Learned estimates of DFT results for real and hypothetical materials.

[ML-r2SCAN+U] SrCr2VO6 (Cmc21): estimated band gap in the presence of spin-orbit coupling = 1.3 eV
[ML-GW (G0W0@r2SCAN)] Sr6CaHf(InO3)6 (R-3): estimated band gap in the presence of spin-orbit coupling = 4.4 eV
[ML-HSE06] ZnBrCl (Cmc21): estimated band gap in the presence of spin-orbit coupling = 4.8 eV
[ML-HSE06] Na2CdAg (F-43m): estimated band gap in the presence of spin-orbit coupling = 0.0 eV
[ML-HSE06] AgSbTeSe (P4/mmm): estimated band gap in the presence of spin-orbit coupling = 0.0 eV
[ML-r2SCANh] Ba16Sn7WO32 (P2/m): estimated band gap in the presence of spin-orbit coupling = 1.4 eV
[ML-HSE06] Sm4CdZnPd2O12 (P-1) (remark: 4f levels left out): estimated band gap in the presence of spin-orbit coupling = 2.7 eV
[ML-r2SCAN+rVV10] C2H4F2O6Hg2Te2 (C2/c): estimated band gap in the presence of spin-orbit coupling = 3.4 eV
[ML-GW (G0W0@r2SCAN)] MnPTe6 (Fm-3m): estimated band gap in the presence of spin-orbit coupling = 0.4 eV
[ML-r2SCAN] Hf10AlSnP4 (I422): estimated band gap in the presence of spin-orbit coupling = 0.0 eV
[ML-GW (G0W0@r2SCAN)] SrZrGe2O7 (Pbam): estimated band gap in the presence of spin-orbit coupling = 6.2 eV
[ML-HSE06] Na3IO4 (Pmn21): estimated band gap in the presence of spin-orbit coupling = 3.4 eV
[ML-r2SCAN] Na2HfF6 (P42/mnm): estimated band gap in the presence of spin-orbit coupling = 7.8 eV
[ML-r2SCAN] TlCu7S4 (P4/n): estimated band gap in the presence of spin-orbit coupling = 0.7 eV
[ML-HSE06] CaMg14CrO16 (Pmmm): estimated band gap in the presence of spin-orbit coupling = 2.2 eV
[ML-r2SCAN] Ti4Te5Se (C2/m): estimated band gap in the presence of spin-orbit coupling = 0.0 eV